Surrogate-model predictions

Compound & Space group & System & Theory & Remark & Result \\
\hline
wurtzite AlN & - & first-neighbour pair formed by Sc on the Al sublattice and As at a site normally held by N & surrogate HSE06 & - & binding energy for E_F pinned at the valence band's top 0.66 eV \\
AlAs & - & S interstitial in charge state +1, zinc-blende & ML-estimated r2SCAN & - & long-range migration barrier 1.18 eV \\
polar orthorhombic HfO2 & - & fluorine interstitial paired with interstitial lithium & ML-estimated HSE06 & shallow levels aren't counted & transition level above valence band (0/-2) 5.63 eV \\
4H-silicon carbide & - & pair made of a beryllium-for-silicon substitution and a vanadium-for-silicon substitution & estimated DFT-HSE06 & - & binding energy for Be_Si[-] + vanadium_Si[+] -> (Be_Si–vanadium_Si)[0] (> 0 is attractive) 0.72 eV \\
InGaZnO4 & P2/m & boron substituting for indium paired with an extra, interstitial fluorine atom, an ordered alloy & estimated HSE06 & - & fixed-charge binding energy (q = +1) 1.33 eV \\
silicon & - & Ag on Si's site next to In on Si's site & ML-estimated HSE06 & - & binding energy (positive if they attract) (between neutral defects) 1.4 eV \\
monoclinic ZrO2 & - & Ca_Zr-V_Zr pair in charge state -6 & ML-predicted r2SCAN & - & migration energy 2.47 eV \\
rutile GeO2 & - & nearest-neighbour pair of the Be_i defect and Al on the Ge sublattice & ML-predicted HSE06 & - & binding energy (positive if they attract) (between neutral defects) 4.58 eV \\
2H-MoS2 & - & As atom occupying a Mo site next to substitutional Nb on the Mo sublattice & estimated HSE06 & shallow levels aren't counted & E_C − ε(-1/-2) 0.72 eV \\
wurtzite ZnO & P63mc & Al on Zn's site next to interstitial Co & surrogate HSE06 & shallow levels aren't counted & +3/+2 level, VBM-referenced 0.74 eV \\
rhombohedral LaAlO3 & - & S interstitial [0] & surrogate HSE06 & - & migration enthalpy 1.23 eV \\
bixbyite In2O3 & - & Ga_O substitution beside calcium on the indium site & ML-estimated HSE06 & - & binding energy associated with Ca_In(-1) + Ga_O(+3) → Ca_In–Ga_O(+2) 1.76 eV \\